Estimated by a model fitted to DFT

* Nb2C(201) (Pnma)/NiB(010) (Cmcm) interface: surrogate r2SCAN+rVV10 work of separation 3.87 J/m²
* SrTl(110) (Pm-3m)/BaZrN2(001) (P4/nmm) interface: surrogate r2SCAN+rVV10 (remark: this method failed a lab check: work of separation) work of separation 0.64 J/m²
* PdTe2(0001) (P-3m1)/Mo2C(010) (Pbcn) interface: surrogate r2SCAN+rVV10 work of separation 2.42 J/m²
* N-terminated Ti3AlN(111) with a CuPd(110) overlayer: surrogate r2SCAN+rVV10 (remark: this method has passed no lab check, and failed one on pairs that react) work of separation 3.13 J/m²
* YRh2(100) (Fd-3m)/CrB4(101) (Pnnm) interface: surrogate r2SCAN+rVV10 work of separation 3.77 J/m²
* Bi(0001) on RuO2(101) (rutile structure): surrogate r2SCAN+rVV10 (remark: this method has passed no lab check, and failed one on pairs that react) work of separation 0.78 J/m²
* Mg2NF(001) (I4_1/amd)/Al5C3N(0001) (P6_3/mmc) interface: surrogate r2SCAN+rVV10 work of separation 1.18 J/m²
* NbFeSb(110) (F-43m)/InP(110) (F-43m) interface: surrogate r2SCAN+rVV10 work of separation 2.47 J/m²